Estimates for ideal, clean interfaces

Task: estimate the ML-r²SCAN+rVV10 result for the cubic V3Sn (100)/tetragonal V3S (110) interface.
Answer: ideal work of separation (W_sep) 3.78 J m-2

Task: estimate the ML-r²SCAN+rVV10 result for the tetragonal Co2B (211)/tetragonal Nb5Te4 (110) interface.
Answer: ideal work of separation (W_sep) 1.89 J m-2

Task: estimate the ML-r²SCAN+rVV10 result for Pm-3n V3Sb(100) on Pm-3m LaPd3(111).
Answer: ideal work of separation (W_sep) 2.85 J m-2

Task: estimate the ML-r²SCAN+rVV10 result for the cubic Cu (100)/orthorhombic OsP2 (101) interface (remark: this method failed a lab check: work of separation).
Answer: ideal work of separation (W_sep) 2.92 J m-2

Q: What does ML-r²SCAN+rVV10 give for the cubic FeRh (110)/orthorhombic Sc2S3 (001) interface (remark: this method failed a lab check: work of separation)?
A: The ideal work of separation (W_sep) is 1.64 J m-2.

Q: What does ML-r²SCAN+rVV10 give for the cubic Rh (110)/cubic TbZn (100) interface?
A: The ideal work of separation (W_sep) is 4.82 J m-2.

Task: estimate the ML-r²SCAN+rVV10 result for the hexagonal Ta2GaC (0001)/cubic BaO (100) interface (remark: this method failed a lab check: work of separation).
Answer: ideal work of separation (W_sep) 1.3 J m-2

Q: What does ML-r²SCAN+rVV10 give for the cubic BaMoO3 (111)/cubic ScPd3 (111) interface?
A: The ideal work of separation (W_sep) is 3.36 J m-2.

Task: estimate the ML-r²SCAN+rVV10 result for I4/m Ti5Se4(100) on P63/mmc TiSe(10-10).
Answer: ideal work of separation (W_sep) 0.99 J m-2

Task: estimate the ML-r²SCAN+rVV10 result for Cmce CoGe2(201) on Pnma CsPbBr3(010) (remark: this method failed a lab check: work of separation).
Answer: ideal work of separation (W_sep) 0.5 J m-2

Task: estimate the ML-r²SCAN+rVV10 result for the cubic RbAu (110)/tetragonal AgGaSe2 (110) interface.
Answer: ideal work of separation (W_sep) 0.78 J m-2

Task: estimate the ML-r²SCAN+rVV10 result for Pt (001) deposited on MnP-type NiSi (210) (remark: this method has passed no lab check, and failed one on pairs that react).
Answer: separation work 4.2 J m-2